Cd2Li2Au in P4/mbm
functional: ML-r²SCAN
plasma frequency: 6.37 eV

TaNb6W5 in Immm
functional: ML-r²SCAN
plasma frequency: 7.21 eV